Rough figures, taken from calculations and perturbed at random

compound	symmetry	case	method	remark	result
β-Si3N4	-	interstitial H beside substitutional C on the N sublattice	approximate HSE06	-	binding energy (positive if they attract) (between neutral defects) 3.73 eV
w-AlN	-	Y_Al-Zr_Al complex	approximate HSE06	-	neutral binding energy 0.51 eV
α-Al2O3	-	V_Al-H_i complex	approximate HSE06	the host may rearrange around v_Al–H_i(-4); v_Al–H_i(-4) may not be converged; v_Al can rearrange into a lower defect	pair binding energy (v_Al(-3) + H_i(-1) → v_Al–H_i(-4)) -1.06 eV
cubic InP	F-43m	substitutional Si on the In site paired with the P-on-In substitution at nearest-neighbour distance	approximate HSE06	-	charge-conserving binding energy for P_In(0) + Si_In(+1) → P_In–Si_In(+1) 0.48 eV
HfZrO4	Pc	fluorine in place of one oxygen atom paired with substitutional nitrogen on the oxygen sublattice, an ordered alloy	approximate HSE06	-	binding energy of the complex formed via F_O(+1) + N_O(+3) → F_O–N_O(+4) -0.3 eV
InGaZnO4	P2/m	Al on Ga's site next to interstitial O, an ordered alloy	approximate HSE06	-	binding energy, neutral complex from neutral partners 0.07 eV
monoclinic HfO2	P21/c	nearest-neighbour configuration of the La-on-Hf substitution and S at a site normally held by O	approximate HSE06	a level of La_Hf–S_O may be missing	binding energy evaluated at mid-gap 0.44 eV
diamond cubic Si	Fd-3m	nearest-neighbour configuration of Sb on the Si sublattice and Se on the Si sublattice	approximate HSE06	-	energy lowering upon pairing, Sb_Si(+1) + Se_Si(+1) → Sb_Si–Se_Si(+2) -0.35 eV
monoclinic Ga2O3	-	single Ca atom replacing Ga adjacent to a vacancy left by a missing O atom	approximate HSE06	-	binding energy for all-neutral constituents 2.53 eV
rutile GeO2	P42/mnm	As on Ge's site next to a vacancy of O	approximate HSE06	-	reaction energy gain for As_Ge(+1) + v_O(+2) → As_Ge–v_O(+3) -1.14 eV